crystal, method, remark, Schottky barrier Φ_n [eV]
Nb₃Se₄/ZnO (101̄0) Schottky contact, ML-r2SCAN with HSE06 band edges, this method failed a lab check, 0.00
NiAs2 on ZnTe(110), ML-r2SCAN with HSE06 band edges, this method failed a lab check, 1.31